Throughout this document, values are a machine-learned model's estimates of what the named functional would produce, not calculations or measurements. Some random noise has been added.

The ML-predicted HSE06 pair binding energy for Ru at an interstitial site immediately neighbouring an extra H atom between lattice sites in GaP (F-43m) (remark: all defects neutral) is about 1.74 eV.
Entry for Zn substituting for Ge with an interstitial Hf atom as its nearest neighbour in GeO2 (P3121): ML-predicted HSE06 binding energy (drop in energy from two distant neutral defects to one neutral pair) = 7.1 eV.
ML-predicted HSE06 | Sc at an interstitial site directly beside substitutional Mg on the Zn site in ZnS | binding energy (cost of moving the two defects far apart, all species neutral) | 1.0 eV
Q: What is the ML-predicted HSE06 association energy (energy released on pairing, with all species neutral) for the Br-on-O substitution paired with an interstitial Zn atom at nearest-neighbour distance in Al2O3 (R-3c)? A: about -1.16 eV.
With ML-predicted HSE06, the binding energy (drop in energy from two distant neutral defects to one neutral pair) for Pd on the Si sublattice and Se at a site normally held by O side by side in Si2N2O (Cmc21) is 1.97 eV.
Estimated defect-pair binding energy (all species neutral, positive for attraction) for Mn at an interstitial site directly beside interstitial Co in zinc-blende ZnS (ML-predicted HSE06): 1.7 eV.
Evaluating the neutral-state binding energy for monolayer WSe2 containing an adsorbed S atom and an added Ag atom on top of the layer as nearest neighbours with ML-predicted HSE06 gives about 1.80 eV.
Applied to interstitial Al immediately neighbouring a single Zr atom replacing Ga in InGaAs2 (P-4m2) (remark: all defects neutral), ML-predicted HSE06 gives the defect-pair binding energy as 0.9 eV.
As for an interstitial Cl atom and a single La vacancy side by side in rhombohedral LaAlO3, the neutral-state binding energy with ML-predicted HSE06 comes out at about 4.81 eV.
For the nearest-neighbour configuration of one N atom in place of a host As atom and the Se_As substitutional defect in AlAs (F-43m), the binding energy (neutral pair relative to its separate neutral parts, positive if bound) expected from ML-predicted HSE06 is about 0.82 eV.
For a pair of adjacent defects in zinc-blende AlAs comprising an extra Co atom between lattice sites and a single P atom replacing Al, the binding energy (separated minus paired, all defects neutral) at the ML-predicted HSE06 level of theory is 1.1 eV.
We report the ML-predicted HSE06 binding energy (cost of moving the two defects far apart, all species neutral) for a single Cu interstitial taken up by the V_O defect in orthorhombic Si2N2O as about 2.6 eV.
In the case of H substituting for P and O on the P sublattice in adjacent positions in the InP (F-43m) lattice (remark: all defects neutral), the binding energy from ML-predicted HSE06 is 1.3 eV.
The ML-predicted HSE06 prediction for the defect-pair binding energy (all species neutral, positive for attraction) of Ge at a site normally held by Zn as a nearest neighbour of an extra Fe atom between lattice sites in zinc-blende ZnSe is about 1.2 eV.
The value we adopt for the ML-predicted HSE06 binding energy of the nearest-neighbour pair of one Mo atom in an interstitial position and a single Zr interstitial in Al2O3 (C2/m) (remark: all defects neutral) is about 1.7 eV.
Entry for an interstitial B atom with an empty Sr lattice site as its nearest neighbour in SrTiO3 (remark: all defects neutral): ML-predicted HSE06 pair binding energy = 5.26 eV.
Question: For a single N adatom as a nearest neighbour of an added Ni atom on top of the layer in monolayer WS2 (remark: all defects neutral), what is the pair binding energy in ML-predicted HSE06? Answer: 2.7 eV.
The predicted neutral-pair binding energy (positive when the pair is more stable than its separate neutral parts) for the Cl_i defect and Ge at a site normally held by Al on neighbouring sites in α-Al2O3, using ML-predicted HSE06, is 5.2 eV.
